{"compound": "Pu3K4S10", "space_group": "I4mm", "method": "ML-r2SCAN+rVV10", "ΔHf [eV/atom]": -1.50}